## In0.6875Ga0.3125As0.375P0.625/Si0.5Ge0.5 on Si0.25Ge0.75(001)
ML-HSE06 + SOC results
remark: this method failed a lab check
valence-band edge of the first layer above that of the second layer: -0.2 eV

## junction between In0.6875Al0.3125P and Hg0.25Mg0.75S0.75Te0.25 (substrate: InP(001))
ML-HSE06 + SOC results
remark: this method failed a lab check
valence-band edge of the first layer above that of the second layer: 0.4 eV

## junction between Hg0.125Cd0.875Se and AlP0.25Sb0.75 (substrate: InP(001))
ML-HSE06 + SOC results
remark: this method failed a lab check
valence-band edge of the first layer above that of the second layer: -0.9 eV

## In0.0625Ga0.9375As0.125Sb0.875/GaSb on InP(001)
ML-HSE06 + SOC results
remark: this method failed a lab check
valence-band edge of the first layer above that of the second layer: -0.1 eV

## junction between AlAs0.1875Sb0.8125 and In0.1875Al0.8125Sb (substrate: InP(001))
ML-HSE06 + SOC results
remark: this method failed a lab check
valence-band edge of the first layer above that of the second layer: -0.3 eV

## junction between InAs0.8125P0.1875 and AlAs0.375Sb0.625 (substrate: InAs0.875P0.125(001))
ML-HSE06 + SOC results
remark: this method failed a lab check
valence-band edge of the first layer above that of the second layer: -0.1 eV

## junction between In0.625Al0.25Ga0.125As and Al0.5625Ga0.4375P0.375Sb0.625 (substrate: InP(001))
ML-HSE06 + SOC results
remark: this method failed a lab check
valence-band edge of the first layer above that of the second layer: -0.3 eV

## junction between Zn0.875Cd0.125Se and In0.625Ga0.375P (substrate: InP(001))
ML-HSE06 + SOC results
remark: this method failed a lab check
valence-band edge of the first layer above that of the second layer: -0.4 eV

## junction between In0.9375Al0.0625As0.875Sb0.125 and In0.8125Ga0.1875As (substrate: InAs(001))
ML-HSE06 + SOC results
remark: this method failed a lab check
valence-band edge of the first layer above that of the second layer: 0.1 eV

## junction between CdTe and Zn0.1875Mg0.8125Se0.25Te0.75 (substrate: CdTe(001))
ML-HSE06 + SOC results
remark: this method failed a lab check
valence-band edge of the first layer above that of the second layer: 0.5 eV

## Si0.71875Ge0.28125/Al0.6875Ga0.3125As on Si0.25Ge0.75(001)
ML-HSE06 + SOC results
remark: this method failed a lab check
valence-band edge of the first layer above that of the second layer: 0.4 eV

## junction between CdSe and MgS0.4375Te0.5625 (substrate: Zn0.375Cd0.625Te(001))
ML-HSE06 + SOC results
remark: this method failed a lab check
valence-band edge of the first layer above that of the second layer: 0.1 eV

## Al0.1875Ga0.8125Sb/Hg0.3125Mg0.6875Te on Zn0.1875Cd0.8125Te(001)
ML-HSE06 + SOC results
remark: this method failed a lab check
valence-band edge of the first layer above that of the second layer: 1.0 eV

## Ge/ZnS0.5Se0.3125Te0.1875 on GaAs(110)
ML-HSE06 + SOC results
remark: this method failed a lab check
valence-band edge of the first layer above that of the second layer: 1.4 eV

## junction between GaAs0.3125P0.6875 and In0.0625Al0.9375As0.375P0.625 (substrate: AlP(001))
ML-HSE06 + SOC results
remark: this method failed a lab check
valence-band edge of the first layer above that of the second layer: 0.5 eV

## junction between Si0.21875Ge0.78125 and Si0.75Ge0.21875Sn0.03125 (substrate: Ge(001))
ML-HSE06 + SOC results
remark: this method failed a lab check
valence-band edge of the first layer above that of the second layer: 0.3 eV

## In0.375Al0.625P/GaAs on In0.0625Ga0.9375As(001)
ML-HSE06 + SOC results
remark: this method failed a lab check
valence-band edge of the first layer above that of the second layer: -0.8 eV

## In0.6875Ga0.3125P/Zn0.1875Cd0.8125S on Si(001)
ML-HSE06 + SOC results
remark: this method failed a lab check
valence-band edge of the first layer above that of the second layer: 1.0 eV

## junction between Hg0.1875Cd0.8125S and AlAs0.125Sb0.875 (substrate: GaAs(001))
ML-HSE06 + SOC results
remark: this method failed a lab check
valence-band edge of the first layer above that of the second layer: -1.8 eV

## junction between AlP0.25Sb0.75 and AlAs0.1875Sb0.8125 (substrate: InAs(001))
ML-HSE06 + SOC results
remark: this method failed a lab check
valence-band edge of the first layer above that of the second layer: 0.0 eV

## junction between Al0.375Ga0.625As0.6875P0.3125 and MgS0.8125Se0.1875 (substrate: GaAs(001))
ML-HSE06 + SOC results
remark: this method failed a lab check
valence-band edge of the first layer above that of the second layer: 2.1 eV

## junction between Si0.34375Ge0.65625 and Si0.9375Sn0.0625 (substrate: Si(001))
ML-HSE06 + SOC results
remark: this method failed a lab check
valence-band edge of the first layer above that of the second layer: 0.4 eV

## junction between In0.625Al0.0625Ga0.3125P and Al0.1875Ga0.8125Sb (substrate: GaAs(110))
ML-HSE06 + SOC results
remark: this method failed a lab check
valence-band edge of the first layer above that of the second layer: -1.5 eV

## junction between InAs0.3125Sb0.6875 and In0.5625Al0.4375As0.4375P0.5625 (substrate: GaSb(001))
ML-HSE06 + SOC results
remark: this method failed a lab check
valence-band edge of the first layer above that of the second layer: 0.8 eV